Properties predicted by machine learning:

When Se(Ga) in gallium sesquiselenide (space group Cc) is calculated with ML-DD-RSH-CAM (remark: further charges may be stable), the (0/+1) donor level above the valence band is 0.52 eV.
When Sn(i) in O9 Si1 Sn4 W1 (space group I-4) is calculated with ML-HSE06 (remark: further charges may be stable), the (0/+1) donor level above the valence band is 2.06 eV.
When C(N) in Ca4TiN4 (calcium titanium nitride) (space group P-1) is calculated with ML-r²SCAN with HSE06 band edges (remark: further charges may be stable), the (0/+1) donor level above the valence band is 0.64 eV.
When Li(i) in TbHo3Ag4O8 (terbium holmium silver oxide) (space group C2/m) is calculated with ML-r²SCAN with HSE06 band edges (remark: further charges may be stable; 4f levels left out), the (0/+1) donor level above the valence band is 2.97 eV.
When N(O) in Bi3Ga5O12 (bismuth gallium oxide) (space group Ia-3d) is calculated with ML-HSE06 (remark: further charges may be stable), the (0/+1) donor level above the valence band is 0.53 eV.
When Mg on Li's site in Li3NbS4 (space group P-43m) is calculated with ML-HSE06 (remark: further charges may be stable), the (0/+1) donor level above the valence band is 2.73 eV.
We ran ML-HSE06 on V(Te) in Se1 Te2 Tm2 (space group R-3m) (remark: further charges may be stable; 4f levels left out) and found that its (0/+1) donor level above the valence band is 1.26 eV.
When S(O) in Bi2 O9 Si3 (space group P6_3/m) is calculated with ML-r²SCAN with HSE06 band edges (remark: further charges may be stable), the (0/+1) donor level above the valence band is 0.93 eV.
When S(N) in Br7 C18 Cl7 N4 Sn2 (space group P6_3mc) is calculated with ML-HSE06 (remark: further charges may be stable), the (0/+1) donor level above the valence band is 1.21 eV.
When V(O) in α-zirconium tungstate is calculated with ML-HSE06 (remark: further charges may be stable), the (0/+1) donor level above the valence band is 4.33 eV.
When Sb on Sn's site in Cd2SnSiAs4 (space group I-4) is calculated with ML-r²SCAN+rVV10 with HSE06 band edges (remark: further charges may be stable), the (0/+1) donor level above the valence band is 0.89 eV.
When Al(Ge) in germanium(II) telluride (space group Pnma) is calculated with ML-DD-RSH-CAM (remark: further charges may be stable), the (0/+1) donor level above the valence band is 0.18 eV.
When Tm on Ag's site in Ag2SO3 (space group P21/c) is calculated with ML-HSE06 (remark: further charges may be stable; 4f levels left out), the (0/+1) donor level above the valence band is 2.06 eV.
We ran ML-r²SCAN with HSE06 band edges on Lu(i) in Lu4C3 (lutetium carbide) (space group I-43d) (remark: further charges may be stable) and found that its (0/+1) donor level above the valence band is 1.04 eV.
We ran ML-r²SCAN with HSE06 band edges on Mo(As) in boron subarsenide (B6As) (remark: further charges may be stable) and found that its (0/+1) donor level above the valence band is 1.25 eV.
We ran ML-r²SCAN+rVV10 with HSE06 band edges on Ga on In's site in In5GaS6 (space group C2) (remark: further charges may be stable) and found that its (0/+1) donor level above the valence band is 0.18 eV.
We ran ML-HSE06 on Ag(i) in Ag3NbSe4 (silver niobium selenide) (space group P-43m) (remark: further charges may be stable) and found that its (0/+1) donor level above the valence band is 1.50 eV.
We ran ML-r²SCAN+rVV10 with HSE06 band edges on In(Cd) in cadmium monosulfide (space group P6_3mc) (remark: further charges may be stable) and found that its (0/+1) donor level above the valence band is 2.16 eV.
We ran ML-DD-RSH-CAM on O(As) in MgAs2 (magnesium arsenide) (space group I4_122) (remark: further charges may be stable) and found that its (0/+1) donor level above the valence band is 0.54 eV.
We ran ML-r²SCAN with HSE06 band edges on Gd(Sc) in Sc3Ga5O12 (scandium gallium oxide) (space group Ia-3d) (remark: further charges may be stable; 4f levels left out) and found that its (0/+1) donor level above the valence band is 0.84 eV.
We ran ML-HSE06 on O(i) in O4 Pd1 Si1 (space group C2/m) (remark: further charges may be stable) and found that its (0/+1) donor level above the valence band is 0.92 eV.
When N(i) in Al2 Be1 Ge1 N4 (space group Pmn2_1) is calculated with ML-HSE06 (remark: further charges may be stable), the (0/+1) donor level above the valence band is 2.07 eV.
When La(Sr) in Sr2PdO4 (strontium palladium oxide) (space group Pbam) is calculated with ML-HSE06 (remark: further charges may be stable), the (0/+1) donor level above the valence band is 1.55 eV.
We ran ML-HSE06 on Tm on Ba's site in BaCu2O2 (space group I41/amd) (remark: further charges may be stable; 4f levels left out) and found that its (0/+1) donor level above the valence band is 2.54 eV.
When C on N's site in Al3O3N (space group R-3m) is calculated with ML-HSE06 (remark: further charges may be stable), the (0/+1) donor level above the valence band is 1.74 eV.
When Fe(Sb) in Ba2AgSb (barium silver antimonide) (space group Fm-3m) is calculated with ML-DD-RSH-CAM (remark: further charges may be stable), the (0/+1) donor level above the valence band is 0.02 eV.
We ran ML-DD-RSH-CAM on W on Sb's site in K6Na3GaSb4 (space group P63/mmc) (remark: further charges may be stable) and found that its (0/+1) donor level above the valence band is 1.02 eV.
When V(O) in lanthanum orthotantalate (space group C2/c) is calculated with ML-r²SCAN with HSE06 band edges (remark: further charges may be stable), the (0/+1) donor level above the valence band is 3.89 eV.
We ran ML-r²SCAN with HSE06 band edges on V(N) in magnesium silicon nitride (space group R-3m) (remark: further charges may be stable) and found that its (0/+1) donor level above the valence band is 4.49 eV.
When Sr(K) in RbKS (rubidium potassium sulfide) (space group Pnma) is calculated with ML-HSE06 (remark: further charges may be stable), the (0/+1) donor level above the valence band is 3.40 eV.
When In(Cd) in cadmium metavanadate (space group C2/m) is calculated with ML-HSE06 (remark: further charges may be stable), the (0/+1) donor level above the valence band is 2.76 eV.
When Zr on Sc's site in Rb2ScPuSe4 (space group P2/m) is calculated with ML-HSE06 (remark: further charges may be stable), the (0/+1) donor level above the valence band is 1.46 eV.